Neural-network predictions for materials that may not exist.

Compound; Theory; Remark; Interface separation energy [J m-2]
C2/m bismuth diselenide (10-1)/Fm-3m tantalum nitride (100), fit 2; ML-r²SCAN+rVV10; this method failed a lab check; 1.67
F-43m aluminum phosphide (110)/C2/m SrBi2O4(100); ML-r²SCAN+rVV10; this method failed a lab check; 0.66
I-43d Sc4C3(110) on Pm-3m SrTiO3(100); ML-r²SCAN+rVV10; this method failed a lab check; 2.69
Fm-3m strontium fluoride (111)/Pnma strontium yttrium oxide (100), fit 2; ML-r²SCAN+rVV10; this method failed a lab check; 0.59
Pna21 lithium triborate (210)/I4/mmm Th2N2Te(103); ML-r²SCAN+rVV10; this method failed a lab check; 1.07
I41/amd tin(110)/Fm-3m silver bromide (100); ML-r²SCAN+rVV10; this method failed a lab check; 0.63
Fm-3m tantalum carbide (100)/F-43m boron nitride (110); ML-r²SCAN+rVV10; this method failed a lab check; 0.93
Pmc21 AlInN2(110) [wurtzite (10-10)]/Pna21 beryllium silicon nitride (100); ML-r²SCAN+rVV10; this method failed a lab check; 2.65
P6/mmm SrPd5(0001)/I-42m Cu2HgSiTe4(001); ML-r²SCAN+rVV10; this method failed a lab check; 2.05
Pm-3m PrHg(110)/P4/nmm tin monoxide (001); ML-r²SCAN+rVV10; this method failed a lab check; 0.80
I4/mcm diiron boride (101)/Pnma SRO(010); ML-r²SCAN+rVV10; this method failed a lab check; 3.55
Pm-3m MgAu(111)/P4mm lead titanate (210); ML-r²SCAN+rVV10; this method failed a lab check; 1.58
P63/mmc Ti2AlC(0001)/R32 nickel subsulfide (10-11), fit 3; ML-r²SCAN+rVV10; this method failed a lab check; 3.84
Immm LiC(112)/P21/c Ag2SiS3(10-1); ML-r²SCAN+rVV10; this method failed a lab check; 0.54
P63/mmc niobium diselenide (0001)/P-6m2 tungsten carbide (11-20); ML-r²SCAN+rVV10; this method failed a lab check; 1.68
Pm-3m SrTiO3(110) on I4/mcm Fe2B(101); ML-r²SCAN+rVV10; this method failed a lab check; 1.69
Fm-3m rubidium chloride (110)/R-3m strontium cyanamide (01-12), fit 3; ML-r²SCAN+rVV10; this method failed a lab check; 0.44
Fm-3m strontium oxide (100)/I-42d copper indium diselenide (110); ML-r²SCAN+rVV10; this method failed a lab check; 0.62
Fm-3m neodymium monosulfide (100)/I-43d bismuth orthosilicate (100); ML-r²SCAN+rVV10; this method failed a lab check; 1.64
Im-3m radium(111)/Pnma germanium monosulfide (100); ML-r²SCAN+rVV10; this method failed a lab check; 1.21
F-43m indium phosphide (110)/F-43m zinc selenide (110); ML-r²SCAN+rVV10; this method failed a lab check; 1.36
Pm-3m CsCl(110) on Pm-3m MgPd(110); ML-r²SCAN+rVV10; this method failed a lab check; 0.51
Fd-3m carbon(100)/P42/mnm zinc fluoride (100); ML-r²SCAN+rVV10; this method failed a lab check; 1.76
I-42d copper indium telluride (103)/P-31m lead metaantimonate (11-20), fit 3; ML-r²SCAN+rVV10; this method failed a lab check; 0.95